# ML estimates (not first-principles results)

Compound & Symmetry & Theory & Modulus of rigidity [GPa] \\
\hline
Ag1 Al2 Mg8 & Immm & ML-r²SCAN & 25.1 \\
Mg3 Pt2 Zr2 & R-3m & ML-r²SCAN & 37.7 \\
O9 Sb2 Ti3 & P63/m & ML-r2SCAN+rVV10 & 30.4 \\
O7 Pb2 Sr3 & P42/mnm & ML-r²SCAN & 47.1 \\